{"compound": "MgHg(SeO4)2", "space_group": "C2/m", "system": "O and Se on each other's sites, charge: 0", "method": "ML-r2SCAN", "energy required to interchange two atoms on nearby lattice sites [eV]": 7.3}
{"compound": "N₆PaZr₅ (100)", "space_group": "C2/m", "method": "ML-r2SCAN", "γ_surf [J m-2]": 1.7}
{"compound": "C₉H₅O", "space_group": "P-1", "method": "ML-r²SCAN+rVV10", "hole mass [m_e]": 5}
{"compound": "BiCs₄PrS₇SeY₂", "space_group": "P-1", "method": "ML-HSE06", "remark": "4f levels left out", "estimated VBM–CBM gap [eV]": 2.9}
{"compound": "Cu3SbTe3", "space_group": "R-3", "system": "Te vacancy", "method": "ML-r²SCAN+rVV10 with HSE06 band edges", "remark": "further charges may be stable", "(+1/0) thermodynamic transition level above the valence band edge [eV]": 0.3}
{"compound": "Zn₀.₈₇₅Cd₀.₀₆₂₅Mg₀.₀₆₂₅Se–AlAs₀.₇₅P₀.₁₂₅Sb₀.₁₂₅ heterointerface on a (001) AlAs substrate", "method": "ML-HSE06 + spin-orbit coupling", "remark": "this method failed a lab check", "conduction band lineup (AlAs₀.₇₅P₀.₁₂₅Sb₀.₁₂₅ measured from Zn₀.₈₇₅Cd₀.₀₆₂₅Mg₀.₀₆₂₅Se) [eV]": 0.2}
{"compound": "Sr2RhInSe5", "space_group": "Cmc21", "method": "ML-r²SCAN+rVV10", "formation energy [eV/atom]": -1.3}
{"compound": "KGeO", "space_group": "C2/m", "method": "ML-r²SCAN+rVV10", "estimated VBM–CBM gap [eV]": 0.2}
{"compound": "Ag2TeS3", "space_group": "I-4", "method": "ML-DD-r²SCANH with spin-orbit coupling", "estimated VBM–CBM gap [eV]": 2.0}
{"compound": "Ga₃O₆Ti", "space_group": "P-1", "method": "ML-r²SCAN+U and HSE06", "static ε_r": 13}
{"compound": "Co₂H₂₂Mg₄Ru₃Zn₂", "space_group": "I222", "method": "ML-r2SCAN", "electron band mass [m_e]": 1.2}
{"compound": "brownmillerite-type AlCa₂MnO₅", "system": "at 300 kelvin", "method": "ML-r²SCAN+U", "k_L (no isotope scattering) [W/mK]": 4}
{"compound": "K₂Se(110) [Fm-3m]/SnNb₂O₆(100) [C2/c] heterointerface", "method": "ML-r²SCAN+rVV10 with HSE06 band edges", "valence band lineup (K₂Se measured from SnNb₂O₆) [eV]": 0.3}
{"compound": "CoGe₃La (110)", "space_group": "Cmmm", "method": "ML-RPBE", "RPBE-calculated hydrogen adsorption energy ΔE_H* [eV]": -0.3}
{"compound": "La₂ScZn₃", "space_group": "P6₃/mmc", "method": "ML-r2SCAN", "electron-phonon resistivity at 300 K [μΩ cm]": 113}
{"compound": "Ag(110) [Fm-3m] on a DyCl₃(021) [Cmcm] substrate", "method": "ML-r²SCAN+rVV10 with HSE06 band edges", "remark": "this method failed a lab check; 4f levels left out", "electron Schottky barrier [eV]": 0.4}
{"compound": "AlLi₁₅O₁₆Se₈Si₆V₂", "space_group": "C2/c", "method": "ML-r²SCAN+U", "remark": "without LO-TO splitting", "ω_max(Γ) [1/cm]": 1089}
{"compound": "AcAg₅Ba₂S₆ (31-1)", "space_group": "C2/m", "system": "from the bulk band edges", "method": "ML-r2SCAN", "E_vac − E_VBM [eV]": 4.8}
{"compound": "melt-quenched amorphous Si-Al-In-O (cation ratio Si:Al:In = 57:22:21)", "method": "ML-r²SCAN+rVV10", "remark": "a learned potential made the glass", "per-atom formation energy [eV/atom]": -2.7}
{"compound": "N₄Sc₂W", "space_group": "Imma", "method": "ML-r2SCAN", "remark": "without LO-TO splitting", "ω_max(Γ) [1/cm]": 872}
{"compound": "Pd₃S(110) [Cmcm] grown on Cu₂S(100) [P4₃2₁2]", "method": "ML-r²SCAN+rVV10", "remark": "this method failed a lab check", "work of separation W_sep [J m-2]": 1.7}
{"compound": "Br₆HfKLi", "space_group": "P-31c", "method": "ML-r²SCAN+rVV10", "hole mass [m_e]": 7}
{"compound": "Be₂MnTe₃ (010)", "space_group": "Imm2", "method": "ML-r2SCAN", "γ_surf [J m-2]": 0.4}
{"compound": "melt-quenched amorphous Si-Sr-Al-O (cation ratio Si:Sr:Al = 75:13:12)", "method": "ML-r2SCAN", "remark": "a learned potential made the glass", "static k value": 5.5}